Estimated by a model fitted to DFT

ML-estimated r²SCAN+rVV10 run on Co(0001) on LaGaO3(010) (orthorhombic perovskite structure) (remark: this method failed a lab check: a work of adhesion's change between two substrates) finished: reversible work per unit area to separate the interface into two free surfaces = 1.98 J/m2
ML-estimated r²SCAN+rVV10 run on TaIr3(110) on ScRh3(110) finished: work per unit area to separate the interface into two free surfaces = 6.94 J/m2
ML-estimated r²SCAN+rVV10 run on Ca2Al2O5(010) on OsP2(010) finished: work per unit area to separate the interface into two free surfaces = 1.41 J/m2
ML-estimated r²SCAN+rVV10 run on PrMg2(111) on ThN(111) finished: work per unit area to separate the interface into two free surfaces = 2.45 J/m2
ML-estimated r²SCAN+rVV10 run on WC(10-11) on LaTaO4(100) (remark: this method failed a lab check: work of separation) finished: work per unit area to separate the interface into two free surfaces = 2.35 J/m2
ML-estimated r²SCAN+rVV10 run on TiGe2(001) on MnTe(10-12) (remark: this method failed a lab check: work of separation) finished: work per unit area to separate the interface into two free surfaces = 1.16 J/m2
ML-estimated r²SCAN+rVV10 run on Ni3Si(110) on TiAl3(001) finished: work per unit area to separate the interface into two free surfaces = 4.63 J/m2
ML-estimated r²SCAN+rVV10 run on K2MgH4(001) on RuAl2(001) finished: work per unit area to separate the interface into two free surfaces = 0.57 J/m2